ML estimates (not first-principles results).

ML-r2SCAN meta-GGA gives Fe replacing Al (Fe_Al) in AlN (aluminum nitride) in P63mc, #186 (remark: further charges may be stable) a transition level above valence band (+1/0) of 0.8 eV.

ML-r2SCAN with HSE06 band edges predicts that Cr replacing Cu (Cr_Cu) in CuAlCl4 (copper aluminum chloride) in P-42c, #112 (remark: further charges may be stable) has a transition level above valence band (+1/0) of 1.7 eV.

ML-r2SCAN with HSE06 band edges predicts that Ni replacing Mg (Ni_Mg) in MgTiO3 (magnesium titanium oxide) in R-3, #148 (remark: further charges may be stable) has a transition level above valence band (+1/0) of 1.5 eV.

ML-HSE06 hybrid DFT predicts that La on Sr's site in Sr2CuGaO3S in P4/nmm (remark: further charges may be stable) has a transition level above valence band (+1/0) of 2.1 eV.

ML-r2SCAN with HSE06 band edges gives Cu replacing Mg (Cu_Mg) in MgZn3O4 (magnesium zinc oxide) in Cm, #8 (remark: further charges may be stable) a transition level above valence band (+1/0) of 0.9 eV.

ML-HSE06 hybrid DFT predicts that Ti replacing Ga (Ti_Ga) in Ba2GaGeN in P21/m, #11 (remark: further charges may be stable) has a transition level above valence band (+1/0) of 0.3 eV.

ML-HSE06 hybrid DFT gives Sb replacing Ge (Sb_Ge) in PdGeO4 in C2/m, #12 (remark: further charges may be stable) a transition level above valence band (+1/0) of 2.3 eV.

ML-r2SCAN with HSE06 band edges gives Er replacing Hg (Er_Hg) in AgHg2AlS4 (silver mercury aluminum sulfide) in I-42m, #121 (remark: further charges may be stable; 4f levels left out) a transition level above valence band (+1/0) of 1.5 eV.

ML-HSE06 hybrid DFT predicts that Se replacing O (Se_O) in BaSb2O6 in Pbam, #55 (remark: further charges may be stable) has a transition level above valence band (+1/0) of 1.5 eV.

ML-HSE06 hybrid DFT gives C replacing N (C_N) in Sr2PO3N in Pnma, #62 (remark: further charges may be stable) a transition level above valence band (+1/0) of 1.4 eV.

ML-r2SCAN+rVV10 with HSE06 band edges gives vanadium replacing Mg in Mg3HgSe4 (magnesium mercury selenide) in P-43m, #215 (remark: further charges may be stable) a transition level above valence band (+1/0) of 1.8 eV.

ML-r2SCAN+rVV10 with HSE06 band edges gives Ge replacing K (Ge_K) in K3NbSe4 (potassium niobium selenide) in Pnma, #62 (remark: further charges may be stable) a transition level above valence band (+1/0) of 1.3 eV.

ML-r2SCAN with HSE06 band edges predicts that Si replacing B (Si_B) in β-KBH4 (remark: further charges may be stable) has a transition level above valence band (+1/0) of 5.2 eV.

ML-r2SCAN+rVV10 with HSE06 band edges predicts that In replacing Cd (In_Cd) in CdSe (cadmium selenide) in F-43m, #216 (remark: further charges may be stable) has a transition level above valence band (+1/0) of 1.5 eV.

ML-r2SCAN with HSE06 band edges predicts that interstitial O in Ca2MgO3 in Cmc21 (remark: further charges may be stable) has a transition level above valence band (+1/0) of 0.6 eV.

ML-r2SCAN with HSE06 band edges predicts that P replacing Si (P_Si) in titanite-type CaAlSiO4F (remark: further charges may be stable) has a transition level above valence band (+1/0) of 6.0 eV.